At the ML-r2SCAN level, Ca8Cu9Ni3Pd3Pt (P1) shows a reflectance at 450 nm of 52 %. At the ML-r2SCAN level, Al<sub>4</sub>V<sub>3</sub>CoCu<sub>4</sub>Sn<sub>3</sub>Ge (I4mm, tetragonal) shows a saturation magnetization of 0.00 T. According to ML-r2SCAN+rVV10 with HSE06 band edges, a V<sub>Sr</sub> center in Ca<sub>5</sub>SrTe<sub>6</sub> (Cm, monoclinic) (defect formation energy minimized over growth conditions) (remark: further charges may be stable) has a defect formation energy at the valence band maximum (q = +2) of 2.0 eV. At the ML-r2SCAN level, CuMnAsO6 (P-1) shows a magnetic energy difference ΔE = E<sub>other</sub> − E<sub>FM</sub> (lowest-energy other order) of -27 meV per magnetic atom. At the ML-r2SCAN level, Ag<sub>3</sub>HfF<sub>7</sub> (Cm, monoclinic) shows a highest polar longitudinal optical phonon frequency of 566 cm-1. At the ML-r2SCAN+U level, BSb<sub>2</sub>O<sub>6</sub> (P-31m, trigonal) shows a σ<sub>abs</sub>/V for a small spherical nanoparticle in water at λ = 700–1350 nm of 19 μm²/μm³. At the ML-r2SCAN level, K<sub>2</sub>LaPd<sub>5</sub>As<sub>2</sub> (I4/mmm, tetragonal) shows an E<sub>coh</sub> of 3.8 eV atom⁻¹. According to ML-r2SCAN, HfAg<sub>3</sub>Au<sub>4</sub> (Immm, orthorhombic) has a σ<sub>abs</sub>/V for a small spherical nanoparticle in water at λ = 400–700 nm of 19 μm²/μm³. At the ML-r2SCAN level, Cs<sub>2</sub>PbSn (I4<sub>1</sub>/a, tetragonal) shows a Young modulus of 15 GPa. According to ML-r2SCAN+rVV10, Cd<sub>3</sub>Zn<sub>2</sub>TeSe<sub>4</sub> (Imm2, orthorhombic) (at a temperature of 300 K) has a percentage of the inverse lifetime of heat-carrying phonons due to four-phonon collisions of 21. At the ML-r2SCAN level, AuFe (Pm-3m) shows a lattice vibrational free energy at 200 K of -10 meV atom⁻¹. At the ML-r2SCAN+rVV10 level, Ac2I3F3 (R3m) shows a hole effective mass along the c axis of 6 m_e.